Estimates, from a fitted model

# ML-estimated c-axis lattice constant [Å]; ML-estimated Debye temperature [kelvins]
P63/mmc SmLaCoSi3, 6.4 383
R-3c K4Zr2Ge3O12, 11.8 455
I4_1md CeAlSi0.9Ge0.1, 15.2 411
P-62m CaCdPt, 4.15 209
R-3c La0.67Pb0.33MgO3, 14.8 454
P6_3/m La3Mn2C6, 6.2 347
P63/mmc Ti3.76Ta1.24AlC4, 22.2 651
R-3c Cr2(MgN2)3, 14.0 598